NiCa14CuO16 (P4/mmm) / ML-r2SCAN+U and HSE06 / static dielectric constant 17.1
amorphous Ge77Al23 oxide / ML-r2SCAN (remark: a learned potential made the glass) / ε_s 6.42
Zn (Fm-3m), dilute Zr dopant / ML-r2SCAN / heat of solution ΔH_sol from the pure element -0.58 eV
MnCs2As2Se6 (P21/c) / ML-r2SCAN+rVV10 and PBEsol+U / static dielectric constant 10.0